Values estimated by a neural network for known or invented materials

Calculations on a Li interstitial (Li_{i}) in Cu2WO4 (space group P-1) with ML-HSE (remark: further charges may be stable) yield a transition level above valence band (+1/0) of 1.7 eV.

With ML-HSE, we obtain for Sr vacancy in Sr3Hf2O7 (space group Pbcn) (remark: further charges may be stable) a transition level above valence band (+1/0) of 0.7 eV.